At the ML-r²SCAN with HSE06's shift level, amorphous Te0.77Sb0.17Se0.06 (remark: a learned potential made the glass; this method failed a lab check) shows an estimated Tauc gap of 0.51 eV. According to an ML model of a dielectric-dependent hybrid+SOC, the interface of BiAl0.75Sc0.25O3 with LaAlO3 grown on LSAT(001) (remark: this method failed a lab check) has a hole barrier from the first layer into the second of 0.83 eV. According to ML-r2SCAN meta-GGA, a dilute Au impurity in Pt (Fd-3m, No. 227) has a heat of solution from its element of 0.27 eV. According to ML-r²SCAN+U, Mg3Fe2TiO8 (P21, No. 4) has a hole mass of 5.1 m_e. According to ML-HSE06 hybrid DFT, RbAlO2 (Pna21) has an electronic permittivity of 2.58. According to ML-r2SCAN meta-GGA, amorphous silicon zirconium oxynitride (Zr/(Si+Zr) = 0.06, N/(N+O) = 0.07) (remark: a learned potential made the glass) has a static dielectric constant of 4.47. According to ML-r²SCAN+rVV10 with HSE06 band edges, Ca2Sn(100) on YCuO2(11-22) has a valence offset (film less substrate) of 2.93 eV. According to ML-HSE06 on a learned potential's paths, Se hopping between interstitial positions in Na2Ag2PuSe4 (C2/m, No. 12) (path: the easiest) has a migration barrier of 0.41 eV. At the ML-r2SCAN meta-GGA level, the Tl2TiO5(101) surface (Pnma, No. 62) shows an ionization energy of 6.68 eV. At the ML-r²SCAN with hybrid band edges level, amorphous La1O1.09N0.27 on Si (remark: a learned potential made the glass; this method failed a lab check) shows an electron barrier of 0.97 eV. According to ML-r²SCAN+rVV10 with HSE06 band edges, MgBr2(0001) on CaBr2(100), fit 3 has a valence offset (film less substrate) of 0.30 eV. At the ML model of a learned potential level, amorphous Al44Si29La21Ti6 oxide shows a density of 3.57 g/cm³.